Surrogate-model predictions

* 2H-WS2 [P63/mmc], nearest-neighbour pair of substitutional Re on the W site and Ga occupying one W site: ML-predicted HSE06 binding energy (positive if they attract) (between neutral defects) 1.47 eV
* diamond cubic Si [Fd-3m], Bi substituting for Si immediately neighbouring one Mn atom in an interstitial position: ML-HSE06 defect-pair binding energy for Bi_Si(+1) + Mn_i(0) → Bi_Si–Mn_i(+1) 0.17 eV
* bulk hexagonal BN, Mo on the B sublattice adjacent to one H atom in an interstitial position: ML-predicted HSE06 (remark: shallow levels aren't counted) transition level above valence band (+1/0) 2.59 eV
* BeO [P63mc], Ge(i) [+2], wurtzite: surrogate HSE06 migration barrier 1.65 eV
* Hf0.5Zr0.5O2 in hafnia's polar orthorhombic form, with Hf and Zr in alternate (001) planes, Be-on-Zr substitution next to a single Hf vacancy: ML-predicted HSE06 binding energy when E_F lies at the host's own trapped hole's level 1.05 eV
* litharge-type SnO, +4 state of the Ti interstitial: ML-r2SCAN hopping barrier for long-range diffusion 1.1 eV
* zircon-type HfSiO4, Al on Hf's site next to P on Si's site: surrogate HSE06 (remark: shallow levels aren't counted) 0/-2 thermodynamic level (from VBM) 5.95 eV
* monoclinic ZrO2, Ag substituting for Zr paired with the Zr vacancy: estimated HSE06 (remark: shallow levels aren't counted) transition level above valence band (-5/-6) 2.68 eV
* θ-Al2O3, 1NN complex of a single Y atom replacing Al with Hf occupying one Al site: surrogate HSE06 (remark: shallow levels aren't counted) distance of the +1/0 level below the conduction band 1.15 eV
* α-Ge, Al-on-Ge substitution with interstitial Ni as its nearest neighbour: ML-predicted HSE06 binding energy with pair and constituents neutral 0.46 eV
* quartz (SiO2) [P3221], Sr on Si's site next to interstitial Na: ML-estimated HSE06 (remark: shallow levels aren't counted) E(+2/+1) − E_VBM 0.38 eV
* wurtzite ZnO [P63mc], substitutional Ca on the Zn site and Be on the Zn sublattice on neighbouring sites: ML-predicted HSE06 reaction energy gain for Be_Zn(0) + Ca_Zn(0) → Be_Zn–Ca_Zn(0) 0.18 eV
* beta-gallia [C2/m, monoclinic], S substituting for O next to vanadium at an interstitial site: estimated HSE06 (remark: shallow levels aren't counted) (5+/3+) CTL above the VBM 1.03 eV
* YF3 [Pnma], +2 state of Te on interstitial sites, orthorhombic: estimated HSE06 migration barrier 1.34 eV
* alpha-quartz GeO2, P-on-Ge substitution next to the Zn_Ge substitutional defect: surrogate HSE06 (remark: shallow levels aren't counted) +1/0 thermodynamic level below the CBM 4.08 eV
* wurtzite GaN [P63mc], 1NN complex of S substituting for N with one Ag atom in place of a host Ga atom: surrogate HSE06 energy gain upon Ag_Ga(0) + S_N(+1) → Ag_Ga–S_N(+1) 0.49 eV